Estimated by a model fitted to DFT

compound & space group & case & method & result \\
\hline
monoclinic HfO2 & P21/c & nitrogen interstitial beside an As_Hf substitution & ML-predicted HSE06 & charge-conserving binding energy for As_Hf(+1) + N_i(+3) → As_Hf–N_i(+4) 0.55 eV \\
HfZrO4 & Pc & nearest-neighbor pair of substitutional tantalum on the hafnium sublattice and potassium replacing a hafnium atom, an ordered alloy & surrogate HSE06 & binding energy (positive if they attract) (K_Hf(-3) + Ta_Hf(-1) → K_Hf–Ta_Hf(-4)) -0.18 eV \\
h-BN & P63/mmc & complex of Se substituting for N and a N atom at an interstitial site & surrogate HSE06 & neutral binding energy 4.48 eV \\
4H-SiC & - & aluminum at a silicon site next to a Sn_Si substitution & ML-HSE06 & fixed-charge binding energy for Al_Si(0) + Sn_Si(0) → Al_Si–Sn_Si(0) 0.02 eV \\
β-Ga2O3 & C2/m & one Mo atom in place of a host Ga atom adjacent to one C atom in place of a host O atom & ML-HSE06 & neutral complex dissociation energy 0.9 eV \\